Machine-learning estimates, not calculations

When IrGe4(10-11) [P3121] on top of Ni3Sn4(001) [C2/m] is calculated with surrogate r²SCAN+rVV10, the work of separation W_sep is 1.7 J m-2.
When Ti(0001) on RhSi(001) (FeSi structure) is calculated with surrogate r²SCAN+rVV10 (remark: this method has passed no lab check, and failed one on pairs that react), the work of separation W_sep is 4.3 J m-2.
We ran surrogate r²SCAN+rVV10 on ScRh3(100) [Pm-3m] on top of Ca2GeO4(010) [Pnma] (remark: this method failed a lab check: work of separation) and found that its work of separation W_sep is 1.2 J m-2.
When C(0001) (graphite type) covered by Cr(110) is calculated with surrogate r²SCAN+rVV10 (remark: this method failed its lab check), the work of separation W_sep is 1.1 J m-2.